Surrogate-model predictions

* 4H-SiC, Be-on-C substitution with the Cl-on-C substitution as its nearest neighbour: surrogate HSE06 binding energy of the complex formed via Be_C(-2) + Cl_C(+2) → Be_C–Cl_C(0) 2.23 eV
* polar orthorhombic HfO2, single Cu interstitial directly beside I at a site normally held by O: surrogate HSE06 (remark: shallow levels aren't counted) energy of the -2/-4 transition above the valence band top 5.95 eV